{"formula": "In0.25Al0.75As0.8125P0.1875/In0.5Al0.25Ga0.25P on GaAs(110)", "xc": "ML-HSE06+SOC", "remark": "this method failed a lab check", "valence band discontinuity ΔE_v (positive if higher in In0.25Al0.75As0.8125P0.1875) [eV]": 0.23}